Throughout this document, values are a machine-learned model's estimates of what the named functional would produce, not calculations or measurements. Some random noise has been added.

ML-predicted r2SCAN+rVV10 work of separation (relaxed separated slabs minus the joined interface, per unit area, with the impurity on its preferred side) for Sb(0001) on C54-type TiSi2(001) with 13.9 atoms of F per square nanometre trapped beneath the film (remark: this method has passed no lab check, and failed one on pairs that react): 0.4 J/m2.
The ML-predicted r2SCAN result for the work of separation after relaxation of Cu(111) on C40-type TaSi2(0001) with 0.15 ML of S trapped beneath the film (remark: not checked against measurements) is about 1.9 J/m2.
If ML-predicted HSE06 is used for a vacant site bordered by three Mg in substitutional positions in germanium with interstitial C attached, the resulting capture energy (drop in energy on adding one neutral interstitial to the neutral cluster) is 3.50 eV.
Based on ML-predicted HSE06, the total vacancy-dopant binding energy for the vacancy-centred GaZn3V cluster in Si (remark: all defects neutral) is estimated at about 6.2 eV.
Result for S substituting for Te adjacent to the Si_Te substitutional defect in CdTe (remark: all defects neutral), ML-predicted HSE06 level, defect-pair binding energy: -0.40 eV.
The ML-predicted HSE06 result for the binding energy (energy released when two neutral defects form a neutral pair) of a single Cl atom replacing Te and an interstitial Hf atom side by side in ZnTe (F-43m) is about 0.57 eV.
Entry for the Rh(111)/La2SiO5(100) (X1 oxyorthosilicate structure) stack with Al at a coverage of 0.41 ML between the layers (remark: this method failed a lab check: a work of adhesion's change between two substrates): ML-predicted r2SCAN+rVV10 relaxed separation work = 1.3 J/m2.
Applied to monolayer MoTe2 with a single Cr adatom sitting right next to the N-on-Mo substitution, ML-predicted HSE06 gives the neutral complex binding energy as about 2.9 eV.
ML-predicted HSE06 neutral-pair binding energy (positive when the pair is more stable than its separate neutral parts) for a single Al atom replacing Ge as a nearest neighbour of the Si vacancy in SiGe, ordered as zinc blende (the real alloy is random): about 1.5 eV.
When the Cu(111)/rock salt-type ZrC(001) interface after the addition of Cl at a dose of 9.0e14 cm^-2 (remark: not checked against measurements) is treated with ML-predicted r2SCAN, the film-substrate work of separation (including relaxation, with the impurity remaining on the surface where it is more stable) is 0.85 J/m2.
For CoSi2(111) (fluorite structure) covered first with Cl at 9.1 atoms per nm² and then with Sb(0001) (remark: this method has passed no lab check, and failed one on pairs that react), we find the ML-predicted r2SCAN+rVV10 impurity-modified work of separation to be 0.5 J/m2.
ML-predicted HSE06 puts the stepwise interstitial binding energy for an extra Ti atom between lattice sites held at the In4V complex in germanium (remark: all defects neutral) at about 2.0 eV.
The entry for a single In atom replacing Ge with Zn at an interstitial site as its nearest neighbour in Ge records the ML-predicted HSE06 pair binding strength (energy by which the neutral pair lies below its separate neutral constituents) as 1.3 eV.
